# Output of a DFT surrogate (not first-principles results)

Calculations on a (0 1 0)-oriented orthorhombic CoMgS₂ surface [Pmn2₁] with ML-r2SCAN+rVV10 yield an E_vac − E_VBM of 5.74 eV. Calculations on cubic AlNiZn [F4̄3m] with ML-PBEsol + SOC yield a resistivity ρ at 300 K of 5.8 μΩ cm.